Estimates, from a fitted model

# ML-estimated band gap [eV]; ML-estimated total thermal conductivity [W/(cm K)]; ML-estimated bulk modulus [GPa]; ML-estimated Knoop hardness [GPa]; ML-estimated Debye temperature [K]
Cu$_{0.06}$Ag$_{1.94}$S = 1.23 0.00310 59 0.355 152
BaV$_3$O$_{7.36}$S$_{0.64}$ = 1.36 0.0160 64 5.4 369
Cs1 Ga5 Te12 Zn4 = 1.72 0.0152 28 2.12 184
Al1 Cu1 O5 Sb1 = 2.90 0.066 160 10.8 557
Cd2 Ga4 H2 O19 Ti5 = 3.43 0.0181 160 8.6 481
GaAs$_{0.85}$Bi$_{0.15}$ = 0.60 0.062 72 5.1 298
NaSb2I7 = 1.99 0.00392 13 0.56 111
Cs$_2$AgBiBr$_{1.5}$I$_{4.5}$ = 1.99 0.00275 19 0.68 120
Ca2 Cl2 Cu1 S2 = 1.68 0.0165 48 1.83 286
Ca$_{3.2}$Tm$_{0.8}$Bi$_3$ = 0.28 0.0114 41 1.88 193
Si3Bi4S12 = 1.52 0.0090 32 1.89 222
Mg2 O1 S1 = 5.22 0.092 100 4.19 609
Ag$_{1.8}$Cu$_{0.2}$TiW$_3$S$_{12}$ = 1.05 0.0155 41 2.38 229
La2 O10 Sr1 Zr3 = 5.08 0.0167 150 10.4 496
Ge1 Mg2 S4 = 3.15 0.0212 56 3.30 375
Ga$_{0.67}$Al$_{0.33}$P = 2.36 0.293 90 8.1 457
Na2Tb2Ti3O10 = 3.36 0.0185 150 7.8 536
Cs$_{0.92}$K$_{0.08}$Br = 6.94 0.0069 16 0.177 144
As2 Cd3 Se8 = 1.69 0.0083 29 1.41 176
SrCuI4O12 = 2.50 0.0129 39 2.88 254
Dy2 Fe1 S4 = 1.37 0.0173 77 3.25 285
K2Lu2Ti3O10 = 3.34 0.0205 140 7.6 486
Er1 Ga3 S6 = 2.82 0.0129 53 3.94 286
Ba3Sc2O6 = 4.03 0.0229 100 6.4 360